Estimated by a model fitted to DFT

InP in F-43m, interstitial Cr diffusion, zinc-blende, charge +2 by ML-estimated r2SCAN => migration energy 0.97 eV
zinc-blende GaAs in F-43m, C at a Ga site paired with F in place of one As atom by ML-predicted HSE06 => binding energy (positive if they attract) (between neutral defects) 1.73 eV
zinc-blende ZnSe, vacancy-mediated Si_Zn (V_Zn partner) with charge -2 by ML-r2SCAN => diffusion barrier 1.7 eV
monoclinic ZrO2 in #14, interstitial vanadium diffusion, monoclinic, +1 charge state by ML-predicted r²SCAN => migration barrier 2.56 eV
wurtzite GaN, Ge_Ga-Ni_i complex by ML-predicted HSE06 (remark: shallow levels aren't counted) => position of the +2/+1 level above the VBM 1.23 eV
4H-SiC, complex of a Sn atom occupying a C site and a H atom at an interstitial site by surrogate HSE06 (remark: shallow levels aren't counted) => thermodynamic charge transition level (+2/+1) from the valence band 0.05 eV
molybdenite (MoS2) in P63/mmc, Ga_Mo-V_Mo pair by estimated HSE06 (remark: shallow levels aren't counted) => position of the -1/-2 level above the VBM 0.58 eV
beta-Si3N4, Ca on Si's site next to Sr on Si's site by ML-predicted HSE06 (remark: shallow levels aren't counted) => location of ε(-3/-4) above the valence band edge 3.45 eV
HfZrO4 in Pc, Ag-on-Zr substitution and the Mg_Hf substitutional defect on neighbouring sites, an ordered alloy by ML-predicted HSE06 (remark: shallow levels aren't counted) => location of ε(-3/-4) above the valence band edge 2.09 eV
rhombohedral LaAlO3 in R-3c, As_O substitution paired with an Al vacancy by ML-estimated HSE06 => binding energy of the complex formed via As_O(0) + v_Al(-3) → As_O–v_Al(-3) 1.08 eV
BN, Cd interstitial in the +2 charge state, zinc-blende by surrogate HSE06 => migration barrier 1.68 eV
rock-salt MgO, P_O–V_O complex with charge +1 by ML-r2SCAN => migration barrier 3.04 eV
α-Al2O3 in R-3c, interstitial Cu atom and the V_O defect on neighbouring sites by estimated HSE06 (remark: shallow levels aren't counted) => ε(+1/0) − E_V 6.73 eV
zinc-blende ZnS, O on S's site next to interstitial O by surrogate HSE06 => pair binding energy (O_S(0) + O_i(+1) → O_S–O_i(+1)) 0.78 eV
monoclinic HfO2, N on O's site next to interstitial N by ML-HSE06 => binding energy (positive if they attract) (N_O(0) + N_i(+2) → N_O–N_i(+2)) 2.49 eV
β-Ga2O3, Fe on the Ga sublattice and Sb on the Ga sublattice side by side by ML-predicted HSE06 (remark: shallow levels aren't counted) => transition level below conduction band (+2/+1) 1.17 eV
orthorhombic Si2N2O, 1NN complex of the Lu-on-Si substitution with Te occupying one O site by estimated HSE06 => neutral binding energy 2 eV
SiGe in F-43m, Ba migration by the interstitial mechanism, ordered zinc-blende, charge +2 by surrogate r2SCAN => migration energy 1.54 eV
bulk 2H-WSe2, Ag on W's site next to O on Se's site by ML-estimated HSE06 => stabilization energy of the pair in Ag_W(-1) + O_Se(0) → Ag_W–O_Se(-1) 0.62 eV
ZnTe in F-43m, oxygen migration by the vacancy mechanism, zinc-blende, on Te's site, paired with a vacancy of Te, charge +2 by ML-predicted r2SCAN => rate-limiting migration barrier 1.53 eV
Ni in Fm-3m, arsenic hopping via vacancies, fcc, on Ni's site, paired with a vacancy of Ni by ML-estimated r2SCAN => hopping barrier for long-range diffusion 1.21 eV
anatase TiO2, nearest-neighbor pair of a Na interstitial and Mg substituting for Ti by surrogate HSE06 (remark: shallow levels aren't counted) => charge transition level (+2/+1) below the conduction band minimum 2.95 eV
alpha-quartz SiO2 in P3221, As_O substitutional defect and an extra H atom between lattice sites on neighbouring sites by ML-estimated HSE06 (remark: shallow levels aren't counted) => +3/+2 thermodynamic level (from VBM) 0.35 eV
zinc-blende GaP in F-43m, substitutional Sc on the Ga sublattice paired with an extra, interstitial P atom by ML-predicted HSE06 => binding energy for Sc_Ga(0) + P_i(0) → Sc_Ga–P_i(0) 0.41 eV